At the ML-r²SCAN+rVV10 level, LaHfF7 (P2_1) shows a shear modulus G of 23 GPa.
At the ML-r²SCAN+rVV10 level, Si0.316B0.684:H glass (24 at.% H, 1.854 g/cm3) (remark: a learned potential made the glass) shows an energy of formation of 0.2 eV atom⁻¹.